ML estimates for materials that may not exist (not first-principles results)

Formula & Symmetry & Case & Theory & Remark & Result \\
\hline
amorphous In28Te72 & - & - & ML-r²SCAN+rVV10 & a learned potential made the glass & density (d) 5.73 g/cm3 \\
Zr6ON2 & P42/mnm, no. 136 & - & ML-r²SCAN & - & predicted Eg 0.00 eV \\
CoFe2S3 & Pmmn, no. 59 & point defect V_Co, at the chemical potential limit most favorable to the defect & ML-r²SCAN with HSE06 band edges & further charges may be stable & formation energy with the Fermi level at midgap 0.85 eV \\
amorphous Co93Al7 oxide & - & - & ML-r²SCAN+rVV10 & a learned potential made the glass & density (d) 5.48 g/cm3 \\